Machine-learning estimates, not calculations

According to surrogate r²SCAN+rVV10, Im-3m Mo(100) on Pmmn TaNi3(010) has a work per unit area to separate the interface into two free surfaces of 4.87 J m⁻².
At the surrogate r²SCAN+rVV10 level, cubic LiBr (100) covered by cubic RbGeI3 (100) shows a work per unit area to separate the interface into two free surfaces of 0.18 J m⁻².
According to surrogate r²SCAN+rVV10, pyrochlore Bi2Ir2O7 (110) covered by cubic Ta3Al2C (110) has a work per unit area to separate the interface into two free surfaces of 4 J m⁻².
At the surrogate r²SCAN+rVV10 level, Fm-3m LuS(100) on I4/mmm BaO2(001) (remark: this method failed a lab check: work of separation) shows a work per unit area to separate the interface into two free surfaces of 4.34 J m⁻².
At the surrogate r²SCAN+rVV10 level, hexagonal GaS (0001) covered by orthorhombic Mo2C (101) (remark: this method failed a lab check: work of separation) shows a work per unit area to separate the interface into two free surfaces of 1.1 J m⁻².
At the surrogate r²SCAN+rVV10 level, cubic Cu3NbS4 (100) covered by cubic Mo3Ge (100) (remark: this method failed a lab check: work of separation) shows a work per unit area to separate the interface into two free surfaces of 1.89 J m⁻².
At the surrogate r²SCAN+rVV10 level, Fd-3m HfMo2(100) on Pca21 CoAsS(010) (remark: this method failed a lab check: work of separation) shows a work per unit area to separate the interface into two free surfaces of 3.62 J m⁻².
According to surrogate r²SCAN+rVV10, orthorhombic PtF4 (110) covered by rhombohedral NaHF2 (01-12) has a work per unit area to separate the interface into two free surfaces of 0.87 J m⁻².